## hexagonal Pd13La3B2 (P6/mmm), (10-12) slab
ML-RPBE results
RPBE ΔE_ads(*H): -0.5 eV

## orthorhombic Rh6IrVTi6Zr2 (Cmcm)
ML-DFT (r2SCAN) results
elastic shear modulus: 69 GPa

## triclinic ReWScBa4O12 (P-1), (100) slab
ML-DFT (r2SCAN) results
surface energy per unit area: 1.0 J m⁻²

## monoclinic ZrTeO4 (C2/m)
an ML model of a calculation of effective masses (r²SCAN on HSE06's structure, without spin-orbit coupling) results
⟨m_h*⟩: 1.6 mₑ

## P4/mmm K2PtCl4(201)/P213 FeSi(110) heterostructure
ML-r²SCAN+rVV10 with HSE06 band edges results
valence-band offset (K2PtCl4 minus FeSi): -1.3 eV

## tetragonal CaSiN2 (I-42d), (100) slab, from the bulk band edges
ML-hybrid DFT (HSE06) results
ionization energy: 5.5 eV

## P21/c NdPO4(010)/Amm2 BaTiO3(100) heterostructure
ML-r²SCAN+rVV10 with HSE06 band edges results
remark: 4f levels left out
valence-band offset (NdPO4 minus BaTiO3): -0.8 eV

## amorphous Si0.17As0.24S0.59
ML-r²SCAN+D3 results
remark: a learned potential made the glass
predicted bandgap energy with band tails omitted: 2.4 eV

## cubic Y2Ge2O7 (Fd-3m), H interstitial (H_i), optimal growth conditions for forming the defect
ML-r²SCAN with HSE06 band edges results
remark: further charges may be stable
defect formation energy E^f for a mid-gap Fermi level: 1.0 eV

## Mn3WN4 (Pmn21)
ML-DFT (r2SCAN) results
m_h: 2.8 mₑ

## Fm-3m Au(100) contact to Pnnm RuP2(101)
ML-r²SCAN+rVV10 with HSE06 band edges results
remark: this method failed a lab check
Φ_Bn: 0.6 eV

## orthorhombic MoV (Cmmm), (111) slab
ML-RPBE results
RPBE ΔE_ads(*N): -1.9 eV

## β-Al0.5In0.25Ga1.25O3/β-AlGaO3, coherently strained to (010)-oriented β-Al0.25Ga1.75O3
an ML model of a dielectric-dependent hybrid+SOC results
remark: this method failed a lab check
valence-band offset (β-Al0.5In0.25Ga1.25O3 minus β-AlGaO3): 0.1 eV

## Cu2CdGeS4 (Pmn21), Cu and Cd on each other's sites, charge: 0
ML-DFT (r2SCAN) results
antisite pair formation energy (nearby sites): 0.3 eV

## amorphous Mg0.62Sr0.19Zr0.19O1.19
ML-r²SCAN+rVV10 results
remark: a learned potential made the glass
elastic modulus (E): 103 GPa

## orthorhombic Sr2GeO4 (Pnma), Sr–Ge exchange defect, charge: 0
ML-DFT (r2SCAN) results
antisite pair formation energy (nearby sites): 5.1 eV